# ML estimates for possibly hypothetical materials (not first-principles results)

At the ML-r2SCAN level, Ba2MgSi2O7 (space group P-421m) shows an average linear thermal expansion coefficient at 300 K of 8.6 ppm/K.

According to ML-r2SCAN+U, Zr and Cu on each other's sites in Cu3ZrO5 (space group P-1) (charge: 0) has a total energy change on exchanging the positions of two nearby atoms of 1.37 eV.

According to ML-r2SCAN+rVV10, the (11-20) facet of rhombohedral AgSi30TaTe8Se24 (space group R3m) has a surface energy σ of 0.51 J m⁻².

At the ML-r2SCAN and r2SCAN+rVV10 level, C17H13NO5 (space group P-1) shows a static dielectric constant κ of 4.28.

According to ML-r2SCAN, the (103) facet of tetragonal Sr3Y2O6 (space group I4/mmm) (from the bulk band edges) has an ionization energy of 3.34 eV.

According to ML-r2SCAN, crystalline PdZn on amorphous HfO2 (remark: a learned potential made the glass) has an ideal work of separation with unrelaxed surfaces of 0.97 J m⁻².

At the ML-r2SCAN level, MgZnCo4S8 (space group F-43m) shows an estimated energy band gap of 1.09 eV.

At the ML-r2SCAN+rVV10 level, tetragonal Zn6Ga5SbSe16 (space group P-4) shows a formation energy per atom of -0.68 eV/atom.

At the ML-HSE06 level, the (041) facet of orthorhombic Zr2GeN4 (space group Cmce) (from the bulk band edges) shows an ionization energy of 5.76 eV.

According to ML-r2SCAN, trigonal ZnIn2Se3 (space group P3m1) has a bulk modulus B0 of 26.8 GPa.

According to ML-r2SCAN+rVV10, ZrO2 (110) (Pca21)/ZnSe (110) (F-43m) (remark: this method failed a lab check) has an interface separation energy of 0.90 J m⁻².

According to an ML model of a dielectric-dependent hybrid + SOC, a SrHfO3/BiScxLu1−xO3 (x = 0.5) heterostructure on a (001) Ba0.5Sr0.5ZrO3 substrate (remark: this method failed a lab check) has an Ec(second layer) - Ec(first layer) of -1.67 eV.

At the ML-HSE06 + SOC level, an InxAl1−xN (x = 0.0625)/InxAl1−xN (x = 0.1875) heterostructure on a (0001) AlN substrate (remark: this method failed a lab check) shows an Ec(second layer) - Ec(first layer) of -0.78 eV.

According to ML-r2SCAN+rVV10, monoclinic C3H5LiO4 (space group P21/c) has an estimated energy band gap of 5.47 eV.

At the ML-DD-RSH-CAM level, Ni on Mg's site in Cd5MgO6 (space group C2/m) (remark: further charges may be stable) shows an ε(0/+) − Ev of 1.21 eV.

At the ML-r2SCAN on a learned potential's paths level, P migration by the interstitial mechanism in TmP2Ge2 (space group I4/mmm) (path: the easiest) shows an activation barrier for hopping of 0.44 eV.

At the ML-r2SCAN+rVV10 level, amorphous (Y2O3)0.418(ZrO2)0.582 (remark: a learned potential made the glass) shows a gravimetric density of 5.29 g/cm³.

At the ML-r2SCAN level, the (110) facet of tetragonal CaGa2B2O7 (space group I422) shows an ionization energy of 6.76 eV.

At the ML-r2SCAN with HSE06's shift level, amorphous Si0.46Al0.24Y0.23B0.07O0.53N0.8 (remark: a learned potential made the glass; this method failed a lab check) shows an estimated E_Tauc of 4.39 eV.

According to ML-r2SCAN+rVV10, monoclinic C3H5AgOS2 (space group P21/c) has a formation energy per atom of -0.18 eV/atom.

According to ML-r2SCAN+rVV10, amorphous Si92La8 oxynitride with 52% N (remark: a learned potential made the glass) has a per-atom formation energy of -1.96 eV/atom.

At the ML-HSE06+D3 level, monoclinic W2CrAs3S4 (space group Pc) shows an estimated energy band gap of 0.81 eV.

According to ML-r2SCAN, the (1-11) surface of Cu2WO4 (space group P-1) has an ionization energy of 5.51 eV.

According to ML-r2SCAN, tetragonal Zr2Ag2AlBi (space group I-42d) has an electronic contribution to the dielectric constant of 23.3.

According to ML-r2SCAN+rVV10, ML ZrS2 contacted by Au (110) has a work of separation without relaxation of 0.82 J m⁻².

According to ML-r2SCAN with HSE06 band edges, fluorine replacing oxygen in triclinic ordered In0.5Ga1.5O3 (space group P-1) (in the growth that favours it most) (remark: further charges may be stable) has a defect formation energy E^f for a mid-gap Fermi level of -1.01 eV.

According to ML-r2SCAN+rVV10 with HSE06 band edges, Ir(001) on Si-ended La2SiO5(010) (X1 oxyorthosilicate structure) has a Schottky barrier height for electrons of 2.91 eV.

According to ML-r2SCAN, La36Zn28Ga6Au7 (space group P4/mmm) has a formation energy per atom of -0.50 eV/atom.

According to ML-r2SCAN+rVV10 with HSE06 band edges, the Li2CN2 (101) (I4/mmm)/Mg4Nb2O9 (0001) (P-3c1) heterojunction has an Ev(film) - Ev(substrate) of 1.71 eV.

At the ML-r2SCAN level, the AuGa2/BAs (001) metal-semiconductor junction shows an interfacial energy per unit area (γ_int) of 0.64 J m⁻².

At the ML-r2SCAN level, a neutral vacancy on the rubidium sublattice in triclinic ordered RbGaTe0.5Se1.5 (space group P1) (Rb-rich) shows a formation energy of 3.58 eV.

At the ML-r2SCAN+rVV10 with HSE06 band edges level, the In2O3 (100) (Ia-3)/AlGa3N4 (010) (Cm) [wurtzite (11-20)] heterojunction shows an Ev(film) - Ev(substrate) of -1.03 eV.